Predictions of a model fitted to DFT (not simulated directly).

[ML-r²SCAN] triclinic Y2Al2Ni3W in P1, no. 1 (remark: without LO-TO splitting): highest optical phonon frequency at Γ = 355 cm⁻¹
[ML-r²SCAN] (001) orthorhombic Ti3HgN surface in Cmcm, no. 63: WF = 3.80 eV
[ML-r²SCAN] cubic RbSrCo8As24 in Im-3, no. 204: bulk modulus K = 114 GPa
[ML-HSE] monoclinic Zr3F10 in P2_1, no. 4: estimated energy band gap = 1.74 eV
[ML-r²SCAN] ZnHfN in P3m1, (0001) surface: WF = 4.36 eV
[ML-r²SCAN] CoB2 in P6/mmm (remark: without LO-TO splitting): highest optical phonon frequency at Γ = 893 cm⁻¹
[ML-r2SCAN+rVV10] KGaSb in Pmmn: bulk modulus K = 20.7 GPa
[ML-r2SCAN+rVV10 with HSE06 band edges] orthorhombic Cr3C (010) contact on rhombohedral SnSb2Te4 (0001) (remark: this method failed a lab check): n-type SBH = -0.09 eV
[ML-r2SCAN+U] (101) monoclinic BaNi4O5 surface in C2/m, no. 12, from the bulk band edges: E_vac − E_VBM = 4.10 eV
[ML-r2SCAN+rVV10] cubic Zr(HfO3)(OH)2 in P2_13, no. 198: bulk modulus K = 135 GPa
[ML-HSE] hexagonal Zr4GeSnC2 in P-6m2, no. 187: estimated energy band gap = 0.00 eV
[ML-r2SCAN+rVV10 with HSE06 band edges] cubic MgCu2 (100) contact on cubic AlAs (110) (remark: this method failed a lab check): n-type SBH = 0.85 eV